formula  space group  functional  elastic stiffness C66 [GPa]
Sr2SnAs2  No. 12  ML-r2SCAN+rVV10  22
Ca2IrMo2  No. 139  ML-r2SCAN meta-GGA  48
Pt2NiFe3Ge4  No. 115  ML-r2SCAN meta-GGA  54
Al3Zn2In3Sn8  No. 99  ML-r2SCAN meta-GGA  15
Y3NiAg2  No. 123  ML-r2SCAN meta-GGA  32
La2Ru4InGe3  No. 115  ML-r2SCAN meta-GGA  56
CaZrIr2N  No. 119  ML-r2SCAN meta-GGA  79
SiN  No. 62  ML-r2SCAN meta-GGA  128
Ba3Bi2(PO4)4  C2/c  ML-r2SCAN meta-GGA  26
Sr8I3NpO16  I422  ML-r2SCAN+U  40
Ag6InSn  No. 25  ML-r2SCAN meta-GGA  26
Sr2BiVO6  Cmc21  ML-r2SCAN meta-GGA  14
V3WRh4  No. 123  ML-r2SCAN meta-GGA  67
Y7Zr5Ga4  No. 131  ML-r2SCAN meta-GGA  42
Au2SiO3  No. 19  ML-r2SCAN meta-GGA  23
CaSnAsP  No. 9  ML-r2SCAN+rVV10 and r2SCAN  16
Cr2Te4O11  P21  ML-r2SCAN meta-GGA  40
La6PdAl2  No. 12  ML-r2SCAN meta-GGA  21
Rb3Mn2O8  No. 12  ML-r2SCAN+U  14
Cs2NiTe2S  P-1  ML-r2SCAN meta-GGA  10
Na2SiAs2  No. 72  ML-r2SCAN+rVV10  8
Nb5Fe  No. 123  ML-r2SCAN meta-GGA  33
AgTiSnSe4  No. 9  ML-r2SCAN meta-GGA  18
La2LuTaO7  Pbcn  ML-r2SCAN meta-GGA  75
NaRh2Sb  No. 10  ML-r2SCAN+rVV10  53
Zr3W5  No. 63  ML-r2SCAN meta-GGA  66
Be4Cu3Ni4O14  P-1  ML-r2SCAN+U  87
C7H17At2MnNO4  P21  ML-r2SCAN+rVV10  6
LaPdPtAg2  No. 129  ML-r2SCAN meta-GGA  31
K6Mn4Ga3Sb3  C2/m  ML-r2SCAN meta-GGA  13
TaV2Pt15  No. 63  ML-r2SCAN+rVV10  110
LaSc5Mg6  No. 123  ML-r2SCAN meta-GGA  44